Learned estimates of DFT results for known or invented materials (not calculations)

formula & space group & case & functional & remark & result \\
\hline
Ni$_2$Au$_3$Ge & #227 & - & ML-r²SCAN+rVV10 & - & bulk modulus 170 GPa \\
junction between Bi$_{0.5}$Y$_{0.5}$InO$_3$ and Sr$_{0.5}$Ba$_{0.5}$TiO$_3$, (001) orientation, at the in-plane lattice constant of SrTiO$_3$ & - & - & an ML model of a dielectric-dependent hybrid+SOC & this method failed a lab check & electron barrier from the first layer into the second -1.54 eV \\
FrCuScF$_6$ & #74 & Cu vacancy ($\mathrm{V_{Cu}}$) & ML-HSE06 & further charges may be stable & transition level above valence band (+1/0) 0.44 eV \\
(NO)(NbF$_6$) & #1 & (1$\bar{1}$0)-oriented surface & ML-r²SCAN+rVV10 & - & surface energy 0.21 J/m2 \\
glassy As$_8$Se$_{20}$Ta$_8$Te$_{64}$ & - & - & ML-r²SCAN+rVV10 & a learned potential made the glass & Young's modulus 19.8 GPa \\
Ca$_4$Sb$_2$O$_9$(010) & #8 & - & ML-r²SCAN & - & ionization energy 5.60 eV \\
strontium monofluorophosphate (SrPO$_3$F) & #14 & - & ML-HSE06 & - & electronic permittivity 2.46 \\
B1 aluminum nitride & - & S-on-N substitution ($\mathrm{S_{N}}$) & ML-HSE06 & further charges may be stable & transition level above valence band (0/-1) 5.99 eV \\